formula, symmetry, case, theory, remark, result
"Ga₀.₆₈₇₅Al₀.₃₁₂₅As/Al₀.₁₈₇₅In₀.₈₁₂₅P interface, pseudomorphic on InP(001)", -, -, ML-HSE06 with spin–orbit coupling, this method failed a lab check, VBO (Al₀.₃₁₂₅Ga₀.₆₈₇₅As − In₀.₈₁₂₅Al₀.₁₈₇₅P) 0.50 eV
"Si(001)–Pd₂B interface, with segregated Be", -, -, ML-r²SCAN, -, interfacial energy 0.22 J m-2
Ga₃N₄Y, "P6₃mc, No. 186", -, ML-r²SCAN, -, bulk modulus B_0 166 GPa
C₃Hf₂Ti, "Immm, No. 71", -, ML-r²SCAN, -, bulk modulus B_0 251 GPa
O₉Pb₃Ru₂, "Cmcm, No. 63", (130)-oriented surface, ML-r²SCAN, -, electron work function 5.55 eV
"GaSb₀.₃₁₂₅P₀.₆₈₇₅/ZnSe₀.₆₂₅S₀.₃₇₅ interface, pseudomorphic on InP(001)", -, -, ML-HSE06 with spin–orbit coupling, this method failed a lab check, VBO (GaP₀.₆₈₇₅Sb₀.₃₁₂₅ − ZnS₀.₃₇₅Se₀.₆₂₅) 1.06 eV
BiP₄S₆Se₂, "P2, No. 3", "(001)-oriented surface, from the bulk band edges", ML-r²SCAN+rVV10, -, ionization potential 6.01 eV
La₃Nb₃O₁₄Sr₂, "C2, No. 5", "(101̄)-oriented surface, from the bulk band edges", ML-r²SCAN, -, ionization potential 5.93 eV